A fitted model's guesses for known or invented materials (not simulated directly).

## LiGeAsF6 (space group P3)
ML-r²SCAN+rVV10 results
effective mass of holes: 4 mₑ

## Mn(BF4)F (space group C2/c)
ML-r²SCAN+U results
effective mass of holes: 12 mₑ

## DyLuCu2O4 (space group P-3m1)
ML-r2SCAN results
effective mass of holes: 4 mₑ

## MnPt2S4 (space group Fd-3m)
ML-r2SCAN results
effective mass of holes: 2.0 mₑ

## SrNiRuO6 (space group P312)
ML-r²SCAN+U results
effective mass of holes: 5 mₑ

## Ca2SnSe3H2 (space group Pnma)
ML-r2SCAN results
effective mass of holes: 0.9 mₑ

## PON3F2 (space group P-1)
ML-r²SCAN+rVV10 results
effective mass of holes: 10 mₑ

## Cu2FePS4 (space group Pmn2_1)
ML-r2SCAN results
effective mass of holes: 2.1 mₑ

## Rb3BaCo2P2O11 (space group P2_1/c)
ML-r²SCAN+U results
effective mass of holes: 27 mₑ

## Sr9Bi4O3 (space group I4mm)
ML-r2SCAN results
effective mass of holes: 0.4 mₑ

## C13H13KN4O4S (space group P-1)
ML-r²SCAN+rVV10 results
effective mass of holes: 14 mₑ

## Li3Y3HfSe8 (space group R-3m)
ML-r²SCAN+rVV10 results
effective mass of holes: 0.8 mₑ

## Ca3B6ClF25 (space group P1)
ML-r²SCAN+rVV10 results
effective mass of holes: 48 mₑ

## Pb2InGaTe5 (space group P2_1/c)
ML-r²SCAN+rVV10 results
effective mass of holes: 0.7 mₑ

## MnHfF6 (space group Pca2_1)
ML-r²SCAN+U results
effective mass of holes: 26 mₑ

## MnP4S6O6 (space group Cm)
ML-r²SCAN+U results
effective mass of holes: 7 mₑ